However they are worded, all statements below give machine-learned estimates of the named method's results, not calculations or measurements. Some random noise has been added.

[surrogate HSE06 hybrid DFT] The binding energy of the added interstitial for an interstitial Au atom held at a monovacancy with three Se substituted in its first shell in Ge (remark: all defects neutral) is about 2.0 eV.
Within the surrogate HSE06 hybrid DFT approximation, the binding energy (positive if they attract) (between neutral defects) for gold in an interstitial position next to an yttrium dopant on a germanium site in zinc blende SiGe (ordered alloy phase) takes the value 2.75 eV.
What does surrogate HSE06 hybrid DFT give for the interstitial trapping energy of the defect in diamond-cubic Ge made by adding an extra Nb atom between lattice sites to the dopant-decorated vacancy BeV (remark: all defects neutral)? about 2.9 eV.
Checked the surrogate HSE06 hybrid DFT binding energy (positive if they attract) (between neutral defects) for lanthanum replacing silicon next to nitrogen in an interstitial position in zinc blende SiGe (long-range-ordered alloy) and got 1.9 eV.
Entry for As on Ge's site next to Ca on Ge's site in zinc-blende SiGe (F-43m, an ordered alloy): surrogate HSE06 hybrid DFT binding energy Eb (> 0 is attractive) for neutral pair from neutral constituents = about 1.2 eV.
Within surrogate HSE06 hybrid DFT, the binding energy E_b (positive means attraction) for neutral defects for a C interstitial adjacent to substitutional Ba (Cᵢ–Ba_Si) in elemental silicon-I comes to about 1.3 eV.
What does surrogate HSE06 hybrid DFT give for the binding energy E$_{b}$ for neutral pair from neutral constituents (positive if bound) of the N–Sn complex (NSi–SnSi) in diamond cubic Si? about 0.85 eV.
The surrogate HSE06 hybrid DFT prediction for the association energy (isolated defects minus complex) for neutral pair from neutral constituents of a pair made of interstitial Sc and Ru at the Ge position (Scᵢ–Ru_{Ge}) in zinc-blende SiGe (F4̄3m, no. 216, alloy in an ordered configuration) is 1.8 eV.
What does surrogate HSE06 hybrid DFT give for the pairing energy for neutral defects (isolated defects minus complex) of Sb on Si's site next to interstitial C in diamond cubic Si (Fd-3m)? 0.6 eV.
Note on a vacant site bordered by two C in substitutional positions in Si after capturing an interstitial Li atom: capture energy (drop in energy on adding one neutral interstitial to the neutral cluster) with surrogate HSE06 hybrid DFT is 2.40 eV.
Applied to Mg on Ge's site next to Sr on Ge's site in diamond-cubic Ge (Fd-3m), surrogate HSE06 hybrid DFT gives the E_b (energy released on pairing) for neutral pair from neutral constituents as 1.9 eV.
The surrogate HSE06 hybrid DFT number for the incremental binding energy (separate cluster and interstitial minus the combined complex, all neutral) of a complex of one vacancy and one C on adjoining lattice sites in diamond-cubic germanium (Fd-3m, no. 227) after capturing an interstitial Na atom is about 2.75 eV.
In the case of the Cr-Ta pair ($\mathrm{Cr_{Ge}}$–$\mathrm{Ta_{Ge}}$) in germanium, the pair binding energy for neutral pair from neutral constituents (> 0 is attractive) from surrogate HSE06 hybrid DFT is 2.0 eV.
